Approximate values from a learned model for possibly hypothetical materials (not simulated directly):

ML-DFT-r2SCAN gives Ta2Ru5Ge (P4/mmm) a shear modulus of 130 GPa.